Estimates for ideal, clean interfaces

When CuAu(101) on Sn-ended CaSnO3(010) (orthorhombic perovskite structure) is calculated with estimated r2SCAN+rVV10 (remark: this method failed a lab check: a work of adhesion's change between two substrates), the interface separation energy is 1.4 J m-2.
We ran estimated r2SCAN+rVV10 on Au(110) [Fm-3m] on top of Ni3Si(100) [Pm-3m] and found that its work of separation per unit area is 3.1 J m-2.
When Tm(10-10) [P63/mmc] on top of V6Si5(011) [Ibam] is calculated with estimated r2SCAN+rVV10, the work of separation per unit area is 3.2 J m-2.
When Pnma Ir2Si(001) on I4/mmm Pt2Si(101) is calculated with estimated r2SCAN+rVV10, the work of separation per unit area is 3 J m-2.
We ran estimated r2SCAN+rVV10 on TiC(100) [Fm-3m] on top of PtCoO2(11-20) [R-3m] and found that its work of separation per unit area is 2.1 J m-2.
We ran estimated r2SCAN+rVV10 on RbCaF3(100) [Pm-3m] on top of CsBr(110) [Pm-3m] and found that its work of separation per unit area is 0.4 J m-2.
When Pm-3m NdZn(111) on P-6m2 GaSe(0001) is calculated with estimated r2SCAN+rVV10 (remark: this method failed a lab check: work of separation), the work of separation per unit area is 1.3 J m-2.
When Gd2BiO2(103) [I4/mmm] on top of HfSiO4(110) [I41/amd] is calculated with estimated r2SCAN+rVV10 (remark: this method failed a lab check: work of separation), the work of separation per unit area is 1 J m-2.
We ran estimated r2SCAN+rVV10 on Mo2N(100) [I41/amd] on top of ThP(100) [Fm-3m] and found that its work of separation per unit area is 2.4 J m-2.
When P-3m1 SrZn2P2(0001) on R-3m KErS2(0001) is calculated with estimated r2SCAN+rVV10, the work of separation per unit area is 0.3 J m-2.
When Ti(0001) on LiAlO2(100) (γ-LiAlO2 structure) is calculated with estimated r2SCAN+rVV10 (remark: this method failed a lab check: a work of adhesion's change between two substrates), the interface separation energy is 1.3 J m-2.
When HoMg(110) [Pm-3m] on top of ZrO2(100) [P42/nmc] is calculated with estimated r2SCAN+rVV10 (remark: this method failed a lab check: work of separation), the work of separation per unit area is 2.1 J m-2.
When GaSb(110) [F-43m] on top of CaTiO3(001) [Pnma] is calculated with estimated r2SCAN+rVV10, the work of separation per unit area is 0.5 J m-2.
When ZrTe3(001) [P21/m] on top of Pt(111) [Fm-3m] is calculated with estimated r2SCAN+rVV10, the work of separation per unit area is 1.6 J m-2.
When CaAg(111) [Cmcm] on top of SnSe(111) [Cmcm] is calculated with estimated r2SCAN+rVV10 (remark: this method failed a lab check: work of separation), the work of separation per unit area is 1.4 J m-2.
We ran estimated r2SCAN+rVV10 on Nb2AlC(0001) [P63/mmc] on top of Cr3Si(111) [Pm-3n] and found that its work of separation per unit area is 5.5 J m-2.
When P63/mmc Li3As(10-10) on Pnma GdScO3(001) is calculated with estimated r2SCAN+rVV10, the work of separation per unit area is 0.9 J m-2.
We ran estimated r2SCAN+rVV10 on Ti3AlC(110) [Pm-3m] on top of ScAl3(100) [Pm-3m] and found that its work of separation per unit area is 3.4 J m-2.
When ZnAl2S4(110) [Fd-3m] on top of BaSnO3(110) [Pm-3m] is calculated with estimated r2SCAN+rVV10, the work of separation per unit area is 1.4 J m-2.
We ran estimated r2SCAN+rVV10 on Li(110) [Im-3m] on top of Ca2Ta2O7(110) [Fd-3m] (remark: this method failed a lab check: work of separation) and found that its work of separation per unit area is 0.9 J m-2.
We ran estimated r2SCAN+rVV10 on NiAl(111) [Pm-3m] on top of Lu2Sn2O7(110) [Fd-3m] (remark: this method failed a lab check: work of separation) and found that its work of separation per unit area is 2.1 J m-2.
We ran estimated r2SCAN+rVV10 on P-31m Ta2N(10-10) on R-3c Al2O3(01-12) (remark: this method failed a lab check: work of separation) and found that its work of separation per unit area is 2.8 J m-2.
When Ta5N6(10-10) [P63/mcm] on top of SrSb2O6(10-12) [P-31m] is calculated with estimated r2SCAN+rVV10 (remark: this method failed a lab check: work of separation), the work of separation per unit area is 3 J m-2.
We ran estimated r2SCAN+rVV10 on Pm-3m PrHg(111) on P63/mcm Nb5N6(0001) and found that its work of separation per unit area is 3 J m-2.
When Hf3Al3C5(0001) [P63/mmc] on top of Fe2B(101) [I4/mcm] is calculated with estimated r2SCAN+rVV10, the work of separation per unit area is 3 J m-2.
We ran estimated r2SCAN+rVV10 on TiTc(110) [Pm-3m] on top of Hf3Te2(001) [I4/mmm] and found that its work of separation per unit area is 1.6 J m-2.
We ran estimated r2SCAN+rVV10 on V(111) [Im-3m] on top of HfO2(101) [P42/nmc] (remark: this method failed a lab check: work of separation) and found that its work of separation per unit area is 2.4 J m-2.
When SrMnO3(111) [Pm-3m] on top of K2Se(111) [Fm-3m] is calculated with estimated r2SCAN+rVV10, the work of separation per unit area is 1 J m-2.
When MgAu(110) [Pm-3m] on top of Tm2O2S(0001) [P-3m1] is calculated with estimated r2SCAN+rVV10 (remark: this method failed a lab check: work of separation), the work of separation per unit area is 1.3 J m-2.
We ran estimated r2SCAN+rVV10 on Ru2B3(10-11) [P63/mmc] on top of Bi2O2Se(112) [I4/mmm] (remark: this method failed a lab check: work of separation) and found that its work of separation per unit area is 1.5 J m-2.
When CuAlO2(01-12) [R-3m] on top of RbYS2(0001) [R-3m] is calculated with estimated r2SCAN+rVV10, the work of separation per unit area is 0.3 J m-2.
When Ir(100) [Fm-3m] on top of TaNi2(001) [I4/mmm] is calculated with estimated r2SCAN+rVV10, the work of separation per unit area is 5.6 J m-2.